Surrogate-model predictions for materials that may not exist (not first-principles results)

crystal; symmetry; theory; bulk modulus B [GPa]
Zr-Ni-Sn compound Zr8Ni9Sn8; F-43m; ML-r2SCAN; 131
Ni-Pt-Ag compound Ni8PtAg2; C2/m; ML-r2SCAN; 182
V4SiTe4S4; F-43m; ML-r2SCAN; 44.9
thorium lead telluride ThPb2Te4; C2/m; ML-r2SCAN+rVV10; 24.3
titanium rhodium aluminum carbide Ti3RhAl2C; Fd-3m; ML-r2SCAN; 177
rubidium yttrium telluride RbYTe2; R-3m; ML-r2SCAN+rVV10; 31.7
Nb3V2C; P4132; ML-r2SCAN; 207
Ir2CuGe; Fm-3m; ML-PBEsol; 269
Li6Bi7Te14; R-3; ML-r2SCAN+rVV10; 32.2
Ca2ZnO2Se; R3m; ML-r2SCAN; 79
NaCr6NiO8; I4/mmm; ML-r2SCAN+U; 167
HfGeSe; P4/nmm; ML-r2SCAN; 117
actinium lanthanum cobalt silicide Ac2La2Co3Si8; C2/m; ML-r2SCAN; 99
strontium bismuth nitride Sr2BiN2; I41/amd; ML-r2SCAN; 42.0
Yb5Bi2Sb3Se15; C2/c; ML-r2SCAN+rVV10; 40.1
ZnNiTcO4; C2221; ML-r2SCAN+U; 183